WNiFeAl (space group F-43m, No. 216), neutral vacancy on the Fe sublattice (V_Fe), Fe-rich
functional: ML-r2SCAN
defect formation energy: 0.81 eV